Estimated by a model fitted to DFT

## Pnma Ca3SiO(100) on P42/mnm CoF2(100)
ML-r2SCAN+rVV10 results
interfacial work of separation: 1.99 J/m2